Properties predicted by machine learning for possibly hypothetical materials (not simulated directly).

formula  theory  remark  zero-frequency dielectric constant
amorphous Zr60Ti19Au14Hf7 oxide  ML-DFT-r2SCAN  a learned potential made the glass  24
amorphous Ge0.24Te0.12Se0.58S0.06  ML-DFT-r2SCAN  a learned potential made the glass  9
amorphous Si64B15Al13Ti8 oxide  ML-DFT-r2SCAN  a learned potential made the glass  4.5
amorphous Zn0.51Zr0.31In0.18O1.4  ML-DFT-r2SCAN  a learned potential made the glass  18